| formula | space group | case | functional | remark | result |
|---|---|---|---|---|---|
| AlN(10-10) contacted by TaIr | - | - | ML-r2SCAN | - | interfacial energy γ 2.42 J/m2 |
| amorphous Ge32Sc7Te49Se12 | - | - | ML-r2SCAN+D3 | a learned potential made the glass | energy of formation -0.09 eV per atom |
| Ac4Ga2PN5 | C2/c | - | ML-r2SCAN+rVV10 | - | shear modulus G 48.6 GPa |
| KNa4Br5 | C2/m | (40-1) surface, from the bulk band edges | ML-HSE06 | - | ionisation energy 6.86 eV |